Rough figures, taken from calculations and perturbed at random.

At the approximate HSE06 level, the segregation energy (from the interior of Al0.5Ga0.5As) for Si substituting for Al or Ga at the Al$_{0.5}$Ga$_{0.5}$As/GaAs(001) interface (1.56×10¹⁴ per cm²) is 0.02 eV.
The approximate r2SCAN segregation energy (from the interior of Si0.75Ge0.25) for Sb in place of Ge or Si at the interface of Si0.75Ge0.25 on Si(110) (0.6×10¹⁴ per cm²) (remark: the alloy is an ordered stand-in) is about 0.0 eV.
The value we adopt for the approximate HSE06 segregation energy (from the interior of GaN) of bismuth occupying the nitrogen site at the boundary between the Al$_{0.25}$Ga$_{0.75}$N layer and the underlying GaN(0001) (2.85×10¹⁴ per cm²) is about 0.0 eV.
Q: What is the approximate HSE06 segregation energy (from the interior of Si) for Si$_{0.5}$Ge$_{0.5}$ on (110) Si with P substitution for either Ge or Si at the interface (1.19×10¹⁴ per cm²) (remark: the alloy is an ordered stand-in)? A: 0.0 eV.
Applied to sulfur occupying the antimony site at the boundary between the InAs layer and the underlying GaSb(001) (1.33×10¹⁴ per cm²), approximate HSE06 gives the segregation energy (from the interior of GaSb) as -0.31 eV.
In approximate r2SCAN, the segregation energy (from the interior of Si) associated with Li as an interstitial at the interface of GaP on Si(001) (1.69×10¹⁴ per cm²) is about 0.06 eV.
For reference, the approximate r2SCAN segregation energy (from the interior of Si) for Bi substituting for Ge or Si at the Ge/Si(001) heterointerface (0.84×10¹⁴ per cm²) is 0.06 eV.
Result for Ge on (001)-oriented Si$_{0.25}$Ge$_{0.75}$ with P occupying Ge or Si lattice sites at the interface (1.59×10¹⁴ per cm²) (remark: the alloy is an ordered stand-in), approximate HSE06 level, segregation energy (from the interior of Si0.25Ge0.75): about -0.1 eV.
Entry for Si$_{0.75}$Ge$_{0.25}$ on (001) Si with Sb substitution for either Ge or Si at the interface (0.84×10¹⁴ per cm²) (remark: the alloy is an ordered stand-in): approximate r2SCAN segregation energy (from the interior of Si0.75Ge0.25) = -0.01 eV.
If you need the segregation energy (from the interior of Ge) for N substituting for Ge or Si at the Ge/Si(001) heterointerface (1.69×10¹⁴ per cm²) (remark: another sort of site lies lower), approximate r2SCAN gives -0.5 eV.
If approximate r2SCAN is used for the Si$_{0.5}$Ge$_{0.5}$/Si(110) interface containing F interstitials (0.6×10¹⁴ per cm²) (remark: the alloy is an ordered stand-in), the resulting segregation energy (from the interior of Si) is about -0.14 eV.
The approximate r2SCAN functional places the segregation energy (from the interior of Ge) for In substituting for Ge or Si at the Ge/Si(111) heterointerface (1.95×10¹⁴ per cm²) at 0.1 eV.
Turning to Sb in place of Ge or Si at the interface of Ge on Si0.25Ge0.75(001) (1.59×10¹⁴ per cm²) (remark: the alloy is an ordered stand-in), the approximate HSE06 segregation energy (from the interior of Ge) amounts to -0.1 eV.
Based on approximate HSE06, the segregation energy (from the interior of Si) for the GaP/Si(001) interface containing H interstitials (1.69×10¹⁴ per cm²) is estimated at about -0.06 eV.
Based on approximate HSE06, the segregation energy (from the interior of Ge) for Ga substituting for Ge or Si at the interface between Si$_{0.5}$Ge$_{0.5}$ and the Ge(001) substrate (1.55×10¹⁴ per cm²) (remark: the alloy is an ordered stand-in) is estimated at 0.05 eV.
This section concerns B substituting for Ga or In at the In$_{0.5}$Ga$_{0.5}$P/GaAs(001) interface (1.56×10¹⁴ per cm²), whose segregation energy (from the interior of In0.5Ga0.5P) in approximate HSE06 is about -0.1 eV.
The approximate HSE06 segregation energy (from the interior of GaN) for P in place of N at the interface of AlN on GaN(0001) (2.85×10¹⁴ per cm²) is 0.04 eV.
